Compound	Symmetry	Case	Theory	Remark	Result
Si2CN4(100) [Aea2] with a Co2MnSn(100) [Fm-3m] overlayer	-	-	ML-r2SCAN+rVV10 with HSE06 band edges	this method failed a lab check	φ_Bn 3.19 eV
Ca7LaPt2	C2	-	ML-r²SCAN	-	estimated energy band gap 0.00 eV
Ra3CaCu6O10	P1	Ca migration by the interstitial mechanism, charge: 2, path: the easiest	ML-r2SCAN on a learned potential's paths	-	activation energy for migration 1.15 eV
Na2TiP2	Ibam	Ti diffusion via vacancies, path: the easiest	ML-r2SCAN on a learned potential's paths	-	activation energy for migration 1.04 eV
Ti4Sn5O18	P321	Ti vacancy	ML-r2SCAN with HSE06 band edges	further charges may be stable	(0/+1) donor level above the valence band 1.34 eV
amorphous Hf43Zr27W16P14 oxide	-	-	ML-r²SCAN	a learned potential made the glass	static dielectric constant 14.5
NiTa3S6	Cm	-	ML-r2SCAN+rVV10	-	K_0 86 GPa
SrBiSn(110) slab	F-43m	-	ML-r2SCAN+rVV10	-	work function 3.58 eV
Pb2AlAsO6	R-3	-	ML-r²SCAN	-	estimated energy band gap 2.93 eV
ZnCd3Se4	Pmn21	Cd_i, Δμ at the growth limit of lowest defect ΔH_f	ML-r2SCAN+rVV10 with HSE06 band edges	further charges may be stable	midgap formation energy 0.92 eV
CaFePH	P4/nmm	-	ML-r²SCAN	-	shear elastic modulus 48.5 GPa
Y5AgTe4	I4/m	-	ML-r²SCAN	-	plasma energy ħω_p 1.82 eV